# Surrogate-model predictions for known or invented materials (not simulated directly)

crystal  symmetry  system  theory  remark  result
Bi₃B₉S₂O₁₆ (401) surface  C2/m  -  ML-r2SCAN  -  γ_surf 0.5 J/m^2
Hf-Ta-Sn compound HfTa₂Sn  P4₂/mmc  -  ML-r2SCAN  -  estimated band-gap energy 0.0 eV
calcium magnesium tin oxide CaMgSn₃O₈  P3̄1c  Ca diffusing interstitially, ion charge: 2, path: the easiest  ML-HSE06 on a learned potential's paths  -  activation energy for migration 1.8 eV
Ca-Ni-Ag compound CaNiAg₆  P1  -  ML-r2SCAN  -  enthalpy of formation 0.0 eV atom⁻¹
RuAsS  P2₁/c  for T = 300 K  ML-r2SCAN  -  κ_lat without phonon-isotope scattering 33 W m-1 K-1
titanium rhenium aluminum carbide Ti₂Re₂AlC₃  P6₃/mmc  -  ML-r2SCAN  -  shear modulus G 159 GPa
amorphous La44Fe32N10H14 at 2.690 g/cm³  -  -  ML-r2SCAN  a learned potential made the glass  static k value 17
Ba3FeCoO6  I4/mmm  Ba migration by the vacancy mechanism, charge: 2, path: the easiest  ML-HSE06 on a learned potential's paths  -  activation energy for migration 1.7 eV
YSi₂N₃  Pba2  -  ML-HSE06  -  high-frequency dielectric constant 5.6
strontium tungsten oxide SrWO₄  I4₁/a  (001) surface, from the bulk band edges  ML-r2SCAN  -  ionisation energy 7.6 eV
LaIr₂–ZnTe(001) interface  -  -  ML-r2SCAN  -  interfacial energy γ 0.1 J/m^2
LaGePdAs₂  P4/nmm  -  ML-r2SCAN  -  estimated band-gap energy 0.0 eV
Pm3̄m Ca₃SnO(100) grown on Pnnm OsAs₂(010)  -  -  ML-r2SCAN+rVV10  this method failed a lab check  ideal work of separation (W_sep) 1.4 J/m^2
Lu3SbO3  C2/m  -  ML-r2SCAN  -  enthalpy of formation -3.1 eV atom⁻¹
Rh₆Zr₃B₂Sb₂  P6̄2m  -  ML-r2SCAN  -  enthalpy of formation -0.8 eV atom⁻¹
a-MgO-GeO₂ (molar ratio 94:6)  -  -  ML-r2SCAN with HSE06's shift  a learned potential made the glass; this method failed a lab check  estimated band gap energy by the Tauc method 4.1 eV
strontium lead chloride Sr₃PbCl₈  I4/mmm  -  ML-r2SCAN+rVV10  -  estimated band-gap energy 4.8 eV
CsRbTlAlS₄  C2  -  ML-HSE06  -  high-frequency dielectric constant 3.9
Ta3C2In  P63/mmc  -  ML-r2SCAN  -  B0 222 GPa
Sr₀.₅Ca₀.₅Hf₀.₂₅Sn₀.₇₅O₃/SrHfO₃, strained to PbTiO₃ (001)  -  -  an ML model of a dielectric-dependent hybrid+SOC  this method failed a lab check  conduction band discontinuity ΔEc (positive if higher in the second layer) 1.0 eV
amorphous Fe70B26Al4  -  -  ML-r2SCAN  a learned potential made the glass; the modulus is about 15% above a fully relaxed glass's  Young's modulus of elasticity 189 GPa
PbI₂ monolayer in contact with TaN(100)  -  -  ML-r2SCAN+rVV10  -  ideal work of separation (unrelaxed) 1.7 J/m^2
Na2ZnSnSe4  Cm  -  ML-r2SCAN+rVV10  -  effective mass of a hole (m*h) 0.8 m₀
WSSe monolayer (Se side down) in contact with PdTe₂  -  -  ML-r2SCAN+rVV10 with HSE06 band edges  this method failed a lab check  Schottky barrier height for electrons 1.4 eV